# Predictions of a model fitted to DFT for materials that may not exist

According to ML-r2SCAN+rVV10, Sr5N2Se2 (space group C2/m) has an electron band mass of 0.31 m_e.